## FeSi3Sn2Sb6P6Au3 (space group No. 121)
ML-r2SCAN+rVV10 results
formation energy: 0.0 eV per atom

## CrHfCa2C2N2 (space group No. 194)
ML-r2SCAN results
formation energy: -0.9 eV per atom

## As2Co3Mn (space group P63/mmc)
ML-r2SCAN results
formation energy: -0.1 eV per atom

## Ga3InY2O3 (space group No. 11)
ML-r2SCAN results
formation energy: -2.0 eV per atom

## ThYGeAs (space group No. 160)
ML-r2SCAN+rVV10 results
formation energy: -1.3 eV per atom

## MnCoCu2Te4 (space group No. 121)
ML-r2SCAN results
formation energy: -0.2 eV per atom

## In3Zr9PN4 (space group No. 127)
ML-r2SCAN results
formation energy: -1.2 eV per atom

## CrMnNb2 (space group No. 123)
ML-r2SCAN results
formation energy: 0.1 eV per atom

## RuOs2Ni12Y3 (space group No. 6)
ML-r2SCAN results
formation energy: -0.2 eV per atom

## Fe5MoZr2B2 (space group No. 127)
ML-r2SCAN results
formation energy: -0.2 eV per atom

## La6Al2NiPt5 (space group P31m)
ML-r2SCAN results
formation energy: -1.0 eV per atom

## Zn3Cu2Li (space group No. 123)
ML-r2SCAN results
formation energy: -0.1 eV per atom

## Au6Ga5Re (space group No. 71)
ML-r2SCAN results
formation energy: 0.0 eV per atom

## InPtPd2 (space group No. 123)
ML-r2SCAN results
formation energy: -0.5 eV per atom

## Ba4SbAs2 (space group I-42d)
ML-r2SCAN+rVV10 results
formation energy: -1.3 eV per atom

## Zn7MnBaGe4 (space group No. 13)
ML-r2SCAN results
formation energy: -0.2 eV per atom

## ZrHf15O32 (space group No. 229)
ML-r2SCAN+U results
formation energy: -3.8 eV per atom

## V2Cu5CaO12 (space group No. 201)
ML-r2SCAN results
formation energy: -1.6 eV per atom

## Fe3Nb3B (space group No. 227)
ML-r2SCAN results
formation energy: -0.2 eV per atom

## La3Sr3Ba2 (space group No. 155)
ML-r2SCAN results
formation energy: 0.1 eV per atom

## Cd4Ba4Ge2Te2Se9S (space group No. 42)
ML-r2SCAN+rVV10 results
formation energy: -1.2 eV per atom

## NbAl2Ca3O9 (space group No. 164)
ML-r2SCAN results
formation energy: -3.1 eV per atom

## Ba24BV7O40 (space group No. 119)
ML-r2SCAN+U results
formation energy: -2.9 eV per atom

## Ag7Nb8O24 (space group Pm)
ML-r2SCAN results
formation energy: -2.1 eV per atom